Machine-learning estimates, not calculations

compound, space group, system, functional, remark, result
w-AlN, -, As–Be complex (As_N–Be_Al), surrogate HSE06, shallow levels aren't counted, transition level below conduction band (+2/+1) 4.62 eV
low quartz (SiO2), -, N–P complex (N_O–P_O), ML-HSE06, -, binding energy (positive if they attract) (Fermi level at mid-gap) 2.24 eV
alpha-BeO, -, Ba–F complex (Ba_Be–F_O), ML-estimated HSE06, -, binding energy (positive if they attract) (Ba_Be(-2) + F_O(-1) → Ba_Be–F_O(-3)) 3.1 eV
cubic Sc2O3, -, Cl–Ta complex (Cl_O–Ta_Sc), surrogate HSE06, -, binding energy (positive if they attract) (between neutral defects) 0.86 eV
hexagonal GaN, -, Cl–H complex (Cl_N–H_i), estimated HSE06, -, binding energy (positive if they attract) (Cl_N(+2) + H_i(+1) → Cl_N–H_i(+3)) -0.79 eV
WS2, P63/mmc, "Lu diffusing interstitially, bulk 2H, q = +3", ML-r²SCAN, -, migration barrier 1.45 eV
HfSiO4, I41/amd, Ta on Si's site next to interstitial Hf, ML-HSE06, -, binding energy (positive if they attract) (Ta_Si(+1) + Hf_i(+2) → Ta_Si–Hf_i(+3)) 0.11 eV
LaAlO3, R-3c, "Ga diffusing interstitially, rhombohedral, q = +3", estimated r²SCAN, -, migration barrier 0.9 eV
ZnS, F-43m, "F migration by the vacancy mechanism, zinc-blende, on S's site, paired with a vacancy of S, charge +1", estimated HSE06, -, migration barrier 2.51 eV
diamond cubic Si, Fd-3m, Ag on Si's site next to interstitial O, ML-estimated HSE06, -, binding energy (positive if they attract) (Ag_Si(-1) + O_i(0) → Ag_Si–O_i(-1)) 0.5 eV
ZnTe, F-43m, Al–Ge complex (Al_Zn–Ge_Zn), surrogate HSE06, -, binding energy (positive if they attract) (Al_Zn(+1) + Ge_Zn(0) → Al_Zn–Ge_Zn(+1)) 0.19 eV
monoclinic ZrO2, P21/c, P–O complex (P_O–O_i), surrogate HSE06, -, binding energy (positive if they attract) (P_O(+7) + O_i(0) → P_O–O_i(+7)) 2.1 eV
monoclinic HfO2, P21/c, Cu–O complex (Cu_i–O_i), estimated HSE06, -, binding energy (positive if they attract) (Fermi level at the host's own trapped hole's level) -1.27 eV
zinc-blende GaAs, F-43m, Al–vacancy complex (Al_Ga–V_Ga), ML-estimated HSE06, shallow levels aren't counted, transition level below conduction band (-2/-3) 0.61 eV
ordered Si0.5Ge0.5, F-43m, "Co diffusing interstitially, ordered zinc-blende, q = 0", surrogate r²SCAN, -, migration barrier 0.4 eV
LiTaO3, R3c, "As diffusing interstitially, rhombohedral, q = +3", ML-r²SCAN, -, migration barrier 1.83 eV
C, Fd-3m, Ge on C's site next to interstitial K, ML-HSE06, -, binding energy (positive if they attract) (Ge_C(0) + K_i(+1) → Ge_C–K_i(+1)) -0.18 eV
diamond-cubic Ge, Fd-3m, N on Ge's site next to interstitial Mn, ML-HSE06, -, binding energy (positive if they attract) (N_Ge(-1) + Mn_i(+1) → N_Ge–Mn_i(0)) 1.84 eV
CdTe, F-43m, "B migration by the vacancy mechanism, zinc-blende, on Cd's site, paired with a vacancy of Cd, charge -1", ML-r²SCAN, -, migration barrier 2.06 eV
Ta, Im-3m, "V_Ta-mediated Mg_Ta diffusion, bcc", ML-estimated r²SCAN, -, migration barrier 0.8 eV
TiSi2, Fddd, "V_Ti-mediated Y_Ti diffusion, C54", ML-predicted r²SCAN, -, migration barrier 3.91 eV
Al2O3, C2/m, "V_O-mediated Te_O diffusion, θ-phase, q = -2", estimated HSE06, -, migration barrier 4.71 eV
β-Si3N4, P63/m, Hf–I complex (Hf_Si–I_N), ML-predicted HSE06, -, binding energy (positive if they attract) (Hf_Si(-2) + I_N(0) → Hf_Si–I_N(-2)) 1.46 eV
α-quartz GeO2, P3121, Be on Ge's site next to P on Ge's site, surrogate HSE06, shallow levels aren't counted, transition level above valence band (+1/0) 1.8 eV
CuAu-type In0.5Ga0.5As, -, "Si–O complex (Si_Ga–O_i), an ordered alloy", estimated HSE06, -, binding energy (positive if they attract) (Si_Ga(+1) + O_i(0) → Si_Ga–O_i(+1)) 0.35 eV
Cu, Fm-3m, "Cr migration by the vacancy mechanism, fcc, on Cu's site, paired with a vacancy of Cu", ML-r²SCAN, -, migration barrier 0.73 eV
antiferrodistortive SrTiO3, -, Br–Cl complex (Br_O–Cl_i), estimated HSE06, shallow levels aren't counted, transition level above valence band (+1/0) 2.54 eV
beta-Ga2O3, C2/m, Mg on Ga's site next to Y on Ga's site, ML-predicted HSE06, -, binding energy (positive if they attract) (Mg_Ga(0) + Y_Ga(0) → Mg_Ga–Y_Ga(0)) 0.1 eV
4H-SiC, -, Al–Ti complex (Al_C–Ti_Si), ML-predicted HSE06, -, binding energy (positive if they attract) (between neutral defects) 0.6 eV
MgO, Fm-3m, "Ni diffusing interstitially, rock-salt, q = +1", ML-r²SCAN, -, migration barrier 0.27 eV
rutile SnO2, -, Cl–O complex (Cl_i–O_i), ML-estimated HSE06, -, binding energy (positive if they attract) (Cl_i(+1) + O_i(-2) → Cl_i–O_i(-1)) 1.63 eV
c-BAs, -, Si–Na complex (Si_As–Na_i), ML-HSE06, -, binding energy (positive if they attract) (Fermi level at the valence band's top) 0.61 eV